Properties predicted by machine learning for real and hypothetical materials

[ML-r2SCAN] rhombohedral ordered Zn₀.₇₅Cd₀.₂₅S [R3m]: birefringence = 0.02
[ML-HSE06] orthorhombic Lu₂Se₂S [Ibam]: birefringence = 0.09
[ML-r²SCAN, of the electrons alone, at long wavelengths] Cu2HgSiF3S [Cm]: birefringence = 0.69
[ML-r²SCAN+U and HSE06] triclinic W₂NiLi₂O₈ [P1̄]: birefringence = 0.12
[ML-r2SCAN] monoclinic PdBaF₄ [C2/c]: birefringence = 0.08
[ML-HSE06] ScMnAl3Zn2Se9 [Pnma]: birefringence = 0.05
[ML-HSE06, on the structure from r²SCAN, of the electrons alone, at long wavelengths] SrRhSbO6 [P312]: birefringence = 0.65
[ML-HSE06] hexagonal AlCoNd₃S₇ [P6₃]: birefringence = 0.04
[ML-r²SCAN and HSE06] orthorhombic CoZnAuO₄ [Imma]: birefringence = 0.39
[ML-HSE06] hexagonal CuMn₃Cs₅Br₁₃ [P6₃mc]: birefringence = 0.07
[ML-HSE06, of the electrons alone, at long wavelengths] SrHgMo2O8 [P-31m]: birefringence = 0.10
[ML-HSE06] trigonal Ca₃TeS₂ [P3̄m1]: birefringence = 0.01
[ML-HSE06] monoclinic ReNa₅O₆ [C2/m]: birefringence = 0.03
[ML-HSE06] tetragonal CuAgBa₂S₂F₂ [P4̄m2]: birefringence = 0.25
[ML-HSE06] rhombohedral GaZn₂SbO₆ [R3]: birefringence = 0.02
[ML-HSE06] tetragonal Ba₄TlSbO₈ [P4₂/m]: birefringence = 0.03
[ML-r²SCAN and r²SCAN+rVV10] Sr6TeSe5 [C2/m]: birefringence = 0.00
[ML-HSE06] orthorhombic MoK₂Se₄ [Fddd]: birefringence = 0.15
[ML-HSE06] RbSeH·H2O [Cmc21]: birefringence = 0.08
[ML-HSE06, of the electrons alone, at long wavelengths] cubic K₂RbP [Fm3̄m]: birefringence = 0.01
[ML-HSE06, on the structure from r²SCAN+U, of the electrons alone, at long wavelengths] Yb2AlCrO6 [R3]: birefringence = 0.04
[ML-HSE06] orthorhombic Zn₄OS₃ [Pmm2]: birefringence = 0.03
[ML-HSE06] orthorhombic Hg₂Mg₅Rb₂Te₂S₆ [Cmm2]: birefringence = 0.13
[ML-r2SCAN] tetragonal SnZn₂GeP₄ [I4̄]: birefringence = 0.02